Estimated by a model fitted to DFT

The Te-Nb pair (TeO–NbZr) in monoclinic zirconium(IV) oxide was studied in ML-estimated hybrid DFT (HSE06) (remark: shallow levels aren't counted), where its charge-state transition level (3+/5+) referenced to the VBM equals 1.01 eV.
Within surrogate hybrid DFT (HSE06), the F-La pair (Fᵢ–La(Hf)) in hafnium(IV) oxide (space group Pca2₁) is found to have a binding energy of the complex (EF = Ev + Eg/2, energy cost of separating the pair) of 0.47 eV.
Within estimated hybrid DFT (HSE06), the La-Ag pair (LaSi–AgSi) in elemental silicon is found to have a binding energy of the complex ((Ag(Si)-La(Si))[1−] from Ag(Si)[0] + La(Si)[1−], energy cost of separating the pair) of 1.69 eV.
Within ML-estimated hybrid DFT (HSE06), the Zn-As pair (ZnZr–AsO) in ordered Hf₀.₅Zr₀.₅O₂ (space group Pc) (alloy with ordered site occupancy) is found to have a binding energy of the complex (neutral pair from neutral constituents, energy cost of separating the pair) of 4.52 eV.
Within ML-estimated hybrid DFT (HSE06), the Cu-Se pair (Cuᵢ–Se(N)) in sinoite (disilicon dinitride oxide) (remark: shallow levels aren't counted) is found to have a charge-state transition level (2+/3+) referenced to the VBM of 0.04 eV.
The Ni-Se pair (Niᵢ–Se(P)) in gallium monophosphide was studied in ML-predicted hybrid DFT (HSE06), where its binding energy of the complex ((Se(P)-Niᵢ)[1+] from Se(P)[1+] + Niᵢ[0], energy cost of separating the pair) equals 0.04 eV.
Within estimated hybrid DFT (HSE06), the vacancy-Sr pair (VB–SrB) in zinc-blende boron nitride is found to have a binding energy of the complex ((Sr(B)-v(B))[1+] from Sr(B)[1+] + v(B)[0], energy cost of separating the pair) of 3.88 eV.
The F-Be pair (Fᵢ–Beᵢ) in gallium mononitride was studied in ML-estimated hybrid DFT (HSE06), where its binding energy of the complex ((Beᵢ-Fᵢ)[1+] from Beᵢ[2+] + Fᵢ[1−], energy cost of separating the pair) equals 1.62 eV.
The Li-H pair (Liᵢ–Hᵢ) in zinc monoxide was studied in ML-predicted hybrid DFT (HSE06) (remark: shallow levels aren't counted), where its charge-state transition level (0/2+) referenced to the VBM equals 2.52 eV.
Within ML-estimated hybrid DFT (HSE06), the Mo-Al pair (MoGa–AlGa) in β-gallium sesquioxide (space group C2/m) is found to have a binding energy of the complex (n-type limit, EF = Ec, energy cost of separating the pair) of -0.01 eV.
Ni diffusing interstitially in anatase titanium(IV) oxide (space group I4₁/amd) (neutral) was studied in estimated hybrid DFT (HSE06), where its migration barrier equals 0.64 eV.
The H-Nb pair (Hᵢ–Nb(Zr)) in zircon-type ZrSiO₄ was studied in estimated hybrid DFT (HSE06) (remark: shallow levels aren't counted), where its charge-state transition level (0/1+) under the CBM equals 2 eV.
Within surrogate hybrid DFT (HSE06), the O-Li pair (OC–LiSi) in 4H-carborundum (space group P6₃mc) is found to have a binding energy of the complex ((Li(Si)-O(C))[1−] from Li(Si)[3−] + O(C)[2+], energy cost of separating the pair) of 4.67 eV.
The Ni-Be pair (Niᵢ–Be(Al)) in theta-aluminum(III) oxide was studied in estimated hybrid DFT (HSE06) (remark: shallow levels aren't counted), where its charge-state transition level (1+/2+) referenced to the VBM equals 0.73 eV.
The Zr-Ca pair (ZrCd–CaCd) in cadmium(II) telluride was studied in ML-hybrid DFT (HSE06), where its binding energy of the complex (p-type limit, EF = Ev, energy cost of separating the pair) equals 0.06 eV.
Within surrogate hybrid DFT (HSE06), the Y-Ga pair (YGa–GaAs) in gallium monoarsenide is found to have a binding energy of the complex (neutral pair from neutral constituents, energy cost of separating the pair) of 0.33 eV.
The Na-Ti pair (Naᵢ–Ti(Zn)) in indium gallium zinc oxide (space group P2/m) (alloy with ordered site occupancy) was studied in surrogate hybrid DFT (HSE06), where its binding energy of the complex ((Ti(Zn)-Naᵢ)[3+] from Ti(Zn)[2+] + Naᵢ[1+], energy cost of separating the pair) equals -0.66 eV.
Within ML-estimated hybrid DFT (HSE06), the Sn-P pair (SnAl–PN) in aluminium nitride is found to have a binding energy of the complex (p-type limit, EF = Ev, energy cost of separating the pair) of -0.9 eV.
Ga diffusing interstitially in α-quartz silicon(IV) oxide (space group P3₂21) (+3 charge state) was studied in ML-estimated DFT (r2SCAN), where its migration barrier equals 0.19 eV.
Within ML-estimated DFT (r2SCAN), Fe migration by the interstitial mechanism in Ge (space group Fd-3m) (diamond-cubic, charge +3) is found to have a migration barrier of 0.58 eV.
F diffusing interstitially in bulk 2H-tungsten(IV) selenide (space group P6₃/mmc) (+1 charge state) was studied in estimated DFT (r2SCAN), where its migration barrier equals 1.34 eV.
Within estimated hybrid DFT (HSE06), Sr on Si's site next to interstitial vanadium (V, which isn't a vacancy) in β-Si3N4 (space group P63/m) is found to have a binding energy of the complex ((Sr(Si)-vanadiumᵢ)[1+] from Sr(Si)[1−] + vanadiumᵢ[2+], energy cost of separating the pair) of 2.39 eV.
Within surrogate DFT (r2SCAN), Cd diffusing interstitially in bulk 2H-tungsten(IV) sulfide (space group P6₃/mmc) (neutral) is found to have a migration barrier of 1.22 eV.
Within ML-hybrid DFT (HSE06), the Mg-La pair (MgAl–LaAl) in aluminium arsenide is found to have a binding energy of the complex (p-type limit, EF = Ev, energy cost of separating the pair) of 0.1 eV.